Surrogate-model predictions for known or invented materials:

| Compound | Functional | Remark | Unrelaxed work of separation [J/m²] |
|---|---|---|---|
| Tl3Cu/Al2O3 interface | ML-r²SCAN | a learned potential made the glass | 0.28 |
| Al3Ni/ZrO2 interface | ML-r²SCAN | a learned potential made the glass | 1.92 |
| FeAg/HfO2 interface | ML-r²SCAN | a learned potential made the glass | 0.55 |
| Pt3Ba/ZrO2 interface | ML-r²SCAN | a learned potential made the glass | 1.70 |
| Sn3Al on amorphous HfO2 | ML-r²SCAN | a learned potential made the glass | 1.16 |
| crystalline NiAlN2/ZrO2 interface, with 7 O/nm² at the interface | ML-r²SCAN | a learned potential made the glass | 3.69 |
| largely disordered ReY on amorphous ZrO2 with 7 O/nm² between them | ML-r²SCAN | a learned potential made the glass | 4.12 |
| Sr3Ti on amorphous Al2O3 | ML-r²SCAN | a learned potential made the glass | 2.75 |
| Fe3Lu/ZrO2 interface | ML-r²SCAN | a learned potential made the glass | 3.52 |
| crystalline Pd3Zr/Al2O3 interface | ML-r²SCAN | a learned potential made the glass | 2.59 |
| Fe3Au/Al2O3 interface | ML-r²SCAN | a learned potential made the glass | 0.93 |
| crystalline NbVC2/HfSiO4 interface | ML-r²SCAN | a learned potential made the glass | 0.90 |
| CuTl/HfO2 interface, with 4.5 O/nm² at the interface | ML-r²SCAN | a learned potential made the glass | 1.99 |
| Ru3Nb on amorphous Al2O3 | ML-r²SCAN | a learned potential made the glass | 2.00 |
| Be3Ti on amorphous HfO2 with 4.5 O/nm² between them | ML-r²SCAN | a learned potential made the glass | 3.53 |
| crystalline In3Zr on amorphous ZrO2 | ML-r²SCAN | a learned potential made the glass | 1.55 |